Formula	Case	Theory	ΔH_sol (elemental solute reference) [eV]
body-centered cubic vanadium metal	single yttrium impurity atom	ML-r2SCAN	2.64